Learned estimates of DFT results for materials that may not exist (not first-principles results)

With ML-r2SCAN+rVV10 with HSE06 band edges, we obtain for an Al(100) (Fm3̄m)/K₂PtCl₆(110) (Fm3̄m) stack (remark: this method failed a lab check) an electron barrier of 0.4 eV. Calculations on Cmcm ZrSi2(021) on I4/mmm Ba4As2O(101), fit 2 with ML-r2SCAN+rVV10 with HSE06 band edges (remark: this method failed a lab check) yield an electron barrier of 0.4 eV. With ML-r2SCAN+rVV10 with HSE06 band edges, we obtain for a Co₂Si(100) (Pnma)/ZnSe(110) (F4̄3m) stack (remark: this method failed a lab check) an electron barrier of 0.9 eV. With ML-r2SCAN+rVV10 with HSE06 band edges, we obtain for a RuAl(100) (Pm3̄m)/Gd₂Sn₂O₇(110) (Fd3̄m) stack (remark: this method failed a lab check; 4f levels left out) an electron barrier of 1.4 eV. With ML-r2SCAN+rVV10 with HSE06 band edges, we obtain for a Pd₅B₂(100) (C2/c)/Te(101̄0) (P3₁21) stack (remark: this method failed a lab check) an electron barrier of 0.3 eV. With ML-r2SCAN+rVV10 with HSE06 band edges, we obtain for an YB₆(111) (Pm3̄m)/AlF₃(101̄1) (R3̄c) stack (remark: this method failed a lab check) an electron barrier of 3.0 eV. With ML-r2SCAN+rVV10 with HSE06 band edges, we obtain for a PtSe₂(0001) (P3̄m1)/Ca₃SnO(110) (Pm3̄m) stack (remark: this method failed a lab check) an electron barrier of 0.7 eV. With ML-r2SCAN+rVV10 with HSE06 band edges, we obtain for a SmRh(100) (Pm3̄m)/SiO₂(100) (I4̄2d) stack (remark: this method failed a lab check; 4f levels left out) an electron barrier of 2.4 eV. Calculations on a CoPt(100) (P4/mmm)/Lu₂O₃(110) (Ia3̄) stack with ML-r2SCAN+rVV10 with HSE06 band edges (remark: this method failed a lab check) yield an electron barrier of 2.1 eV. Calculations on Cmcm YGe3(010) on I-42d AgAlTe2(103), fit 4 with ML-r2SCAN+rVV10 with HSE06 band edges (remark: this method failed a lab check) yield an electron barrier of 1.1 eV. With ML-r2SCAN+rVV10 with HSE06 band edges, we obtain for P21/c Pd7Se2(100) on R-3m Bi2Se3(0001), fit 2 (remark: this method failed a lab check) an electron barrier of -0.6 eV. With ML-r2SCAN+rVV10 with HSE06 band edges, we obtain for a Hf(0001) (P6₃/mmc)/AlF₃(112̄0) (R3̄c) stack, fit 4 (remark: this method failed a lab check) an electron barrier of 2.9 eV.